| formula | space group | system | functional | remark | result |
|---|---|---|---|---|---|
| orthorhombic MoAs$_2$O$_7$ | #31 | - | ML-r2SCAN | - | r2SCAN electronic dielectric constant 3.42 |
| Lu3Nb on amorphous ZrO2 with 7 O/nm² between them | - | - | ML-r2SCAN | a learned potential made the glass | unrelaxed work of adhesion 4.26 J m-2 |
| glassy Ge$_{10}$S$_{12}$Sb$_{25}$Se$_{53}$ | - | - | ML-r²SCAN+rVV10 | a learned potential made the glass | formation energy per atom -0.18 eV atom⁻¹ |
| rhombohedral AgCs$_5$As$_2$ | #166 | As-site Se (SeAs) | ML-r²SCAN with HSE06 band edges | further charges may be stable | (+/0) thermodynamic transition level above the valence band edge 1.26 eV |
| hexagonal Sr$_3$BO$_7$P | #186 | - | ML-HSE06 | - | high-frequency relative permittivity 2.71 |
| (201) orthorhombic Pd$_6$CuCoTi$_4$ surface | #63 | - | ML-RPBE | - | DFT (RPBE) adsorption energy for N* -1.10 eV |
| Y2RhAgC | P4/mmm | - | ML-r2SCAN | - | modulus of rigidity 56 GPa |
| (101) tetragonal Ba$_2$SiO$_4$ surface | #139 | from the bulk band edges | ML-HSE06 | - | IP 4.30 eV |
| Sr0.5Pb0.5ZrO3/SrSnO3 on YInO3(001) | - | - | an ML model of a dielectric-dependent hybrid+SOC | this method failed a lab check | conduction-band edge of SrSnO$_3$ above that of Sr$_{0.5}$Pb$_{0.5}$ZrO$_3$ -1.33 eV |
| glassy Si$_{0.52}$Al$_{0.25}$B$_{0.23}$O$_x$N$_y$ (N/(N+O) = 0.48) | - | - | ML-r²SCAN with HSE06's shift | a learned potential made the glass; this method failed a lab check | estimated optical band gap (Tauc) 5.15 eV |
| orthorhombic Bi$_4$VTa$_3$O$_{16}$ | #71 | - | ML-r²SCANh | - | high-frequency relative permittivity 6.02 |
| orthorhombic NiZr$_3$Si$_2$ | #62 | - | ML-r2SCAN | - | unscreened plasma frequency 2.17 eV |
| glassy Pb$_{0.79}$Hf$_{0.15}$Sr$_{0.06}$O$_{1.15}$ | - | - | ML-r2SCAN | a learned potential made the glass | zero-frequency dielectric constant 19.7 |
| (100) orthorhombic Pt$_5$SrSi$_2$ surface | #71 | - | ML-r2SCAN | - | workfunction 4.30 eV |
| amorphous Nb45Zr32Si23 oxide | - | - | ML-r²SCAN+rVV10 | a learned potential made the glass | formation energy per atom -3.11 eV atom⁻¹ |
| junction between AlAs$_{0.5}$Sb$_{0.5}$ and AlAs grown on AlP$_{0.625}$Sb$_{0.375}$(001) | - | - | ML-HSE06+SOC | this method failed a lab check | conduction-band edge of AlAs above that of AlAs$_{0.5}$Sb$_{0.5}$ -0.09 eV |